Approximate values: calculated results with some random noise added.

[approximate r2SCAN+rVV10 with HSE06 band edges] The electron barrier from the lower sheet into the upper for In2Se3-tet on SiH is about -1.40 eV.
Approximate HSE06 with spin–orbit coupling puts the hole barrier from the first layer into the second for the InxGa1−xP (x = 0.0625)/AlP heterojunction on a (001) GaP substrate at 0.6 eV.
Result for a film of orthorhombic LaScO3 (001) on cubic SrZrO3 (110), approximate r2SCAN+rVV10 with HSE06 band edges level, conduction offset (film less substrate): 0.56 eV.
Note on a film of cubic TbZn (110) on tetragonal ZnSnAs2 (110) (remark: this method failed a lab check: a barrier's change between two metals on one substrate; 4f levels left out): electron barrier with approximate r2SCAN+rVV10 with HSE06 band edges is 0.1 eV.
Modelling a film of hexagonal YSF (0001) on trigonal TiS2 (0001) with approximate r2SCAN+rVV10 with HSE06 band edges, one finds that the conduction offset (film less substrate) is about 2.76 eV.
Property: metastable transition level below conduction band (+7/+6); system: a pair made of a substitutional N impurity at the O site and a substitutional Si impurity at the Hf site in monoclinic ordered Hf0.5Zr0.5O2 (Pc, no. 7, ordered mixed crystal) (remark: N_O–Si_Hf(+7) may not be converged); approximate HSE value: about 4.71 eV.
In approximate r²SCAN, the transition level above valence band (0/-2) associated with a pair made of a substitutional C impurity at the P site and a missing P atom in zinc-blende InP (F-43m, no. 216) (remark: at or just beyond a band edge in HSE06) is 0.58 eV.
We consider vacancy-assisted diffusion of substitutional Al on La sites in hexagonal La2O3 (-3 charge state) (remark: The lowest form's or the saddle's largest moves, in the smaller cell and then in HSE06, add up to over 0.8 Å, so HSE06's value is less sure), for which the approximate r²SCAN migration barrier (within the (0 0 1) plane) is 1.89 eV.
Turning to a pair made of a substitutional N impurity at the S site and a substitutional P impurity at the S site in 2H-MoS2 (P6_3/mmc, no. 194), the approximate HSE metastable transition level below conduction band (0/-1) amounts to 1.3 eV.
In the approximate r2SCAN+rVV10 description of VTe2/ZrS2 monolayer, the unrelaxed work of separation is about 0.13 J/m².
According to approximate HSE, the metastable transition level below conduction band (+1/0) for a pair made of a substitutional Ca impurity at the Ga site and a substitutional Ca impurity at the Ga site in wurtzite GaN (remark: the host may rearrange around Ca_Ga–Ca_Ga(+1)) equals 2.8 eV.
The energy relative to the main interface site (in place of N, in the second atomic layer of GaN) obtained with approximate r²SCAN for P substituting for N at the In0.25Ga0.75N/GaN(0001) heterointerface (2.85×10¹⁴ atoms/cm²) is about 0.22 eV.
For the C dopant occupying Si site 3 in plane 1 of an amorphous Ti0.50Si0.50 contact to Si (2 Ti and 3 Si nearest neighbors, sample 4), we find the approximate HSE06 with spin–orbit coupling shift of the electron barrier to be about 0.19 eV.
For vacancy-assisted diffusion of substitutional Ge on W sites in bcc W, the approximate r²SCAN activation energy of diffusion is 5.5 eV.
The entry for F_i at the Si0.5Ge0.5/Si(001) heterointerface (1.69×10¹⁴ atoms/cm²) (remark: the alloy is an ordered stand-in) records the approximate r²SCAN segregation energy (from the interior of Si) as 0.0 eV.
We consider Si (001) contacted by VNi3 (remark: this method failed its lab check), for which the approximate r2SCAN with HSE06 band edges electron barrier is about 0.6 eV.
Here the segregation energy at the deepest site for Tl in Co at 700 K is given by approximate r²SCAN as -1.65 eV.
